Estimates for ideal, clean interfaces

With ML-predicted r²SCAN+rVV10, we obtain for strontium fluoride (111)/thallium hexachloroplatinate (111) a work of separation W_sep of 0.32 J/m2.

Calculations on TbZn(100)/calcium metaniobate (010) with ML-predicted r²SCAN+rVV10 (remark: this method failed a lab check: work of separation) yield a work of separation W_sep of 2.37 J/m2.

Calculations on Pm-3m LaCd(110) on P63/mmc V2AlC(0001) with ML-predicted r²SCAN+rVV10 yield a work of separation W_sep of 2.94 J/m2.

With ML-predicted r²SCAN+rVV10, we obtain for Pb(001) on W-ended WC(0001) (tungsten carbide structure) (remark: this method has passed no lab check, and failed one on pairs that react) a work of separation W_sep of 2.44 J/m2.

Calculations on indium(110)/V3B2(100) with ML-predicted r²SCAN+rVV10 yield a work of separation W_sep of 2.81 J/m2.

With ML-predicted r²SCAN+rVV10, we obtain for nickel disilicide (111)/disilicon dinitride oxide (010) (remark: this method failed a lab check: work of separation) a work of separation W_sep of 1.8 J/m2.

Calculations on tantalum(110)/nickel subsulfide (01-12) with ML-predicted r²SCAN+rVV10 yield a work of separation W_sep of 3.82 J/m2.

Calculations on Fm-3m ThO2(111) on P213 RuSi(100) with ML-predicted r²SCAN+rVV10 yield a work of separation W_sep of 1.39 J/m2.

Calculations on lithium selenide (110)/CaCd2Sb2(0001) with ML-predicted r²SCAN+rVV10 yield a work of separation W_sep of 0.61 J/m2.

Calculations on Pm-3n W(100) on Fm-3m RbBr(100) with ML-predicted r²SCAN+rVV10 (remark: this method failed a lab check: work of separation) yield a work of separation W_sep of 0.9 J/m2.

With ML-predicted r²SCAN+rVV10, we obtain for TiGa3(101)/zirconium silicate (110) (remark: this method failed a lab check: work of separation) a work of separation W_sep of 1.17 J/m2.

With ML-predicted r²SCAN+rVV10, we obtain for YAg(110)/HoTl(111) a work of separation W_sep of 1.93 J/m2.

With ML-predicted r²SCAN+rVV10, we obtain for dinickel germanide (101)/FeNi(101) a work of separation W_sep of 3.71 J/m2.

With ML-predicted r²SCAN+rVV10, we obtain for gallium phosphide (111)A/cadmium bromide (0001) [4H polytype] a work of separation W_sep of 0.31 J/m2.

Calculations on Zr2Ni(110)/distrontium silicide (100) with ML-predicted r²SCAN+rVV10 (remark: this method failed a lab check: work of separation) yield a work of separation W_sep of 1.84 J/m2.

Calculations on PtSn(10-11)/nickel nitride (0001) with ML-predicted r²SCAN+rVV10 yield a work of separation W_sep of 3.21 J/m2.

With ML-predicted r²SCAN+rVV10, we obtain for titanium silicon carbide (0001)/ditantalum nitride (10-10) a work of separation W_sep of 4.19 J/m2.

With ML-predicted r²SCAN+rVV10, we obtain for Pm-3m ThRh3(100) on P21/c BaO2H2(001) (remark: this method failed a lab check: work of separation) a work of separation W_sep of 1.06 J/m2.

With ML-predicted r²SCAN+rVV10, we obtain for P63/mmc Zn(0001) on P213 PdGa(110) a work of separation W_sep of 2.28 J/m2.

With ML-predicted r²SCAN+rVV10, we obtain for gadolinium orthogallate (001)/copper germanium selenide (010) a work of separation W_sep of 1.28 J/m2.

With ML-predicted r²SCAN+rVV10, we obtain for terbium(0001)/bcc tungsten(111) a work of separation W_sep of 4.21 J/m2.

Calculations on C2/m NbSb2(20-1) on P-3m1 Ta2C(01-11) with ML-predicted r²SCAN+rVV10 yield a work of separation W_sep of 2.5 J/m2.

With ML-predicted r²SCAN+rVV10, we obtain for Sc3InN(100)/LaGa2(0001) a work of separation W_sep of 2.44 J/m2.

With ML-predicted r²SCAN+rVV10, we obtain for Pnma Ru2Si(001) on Pnma TcP3(100) (remark: this method failed a lab check: work of separation) a work of separation W_sep of 2.92 J/m2.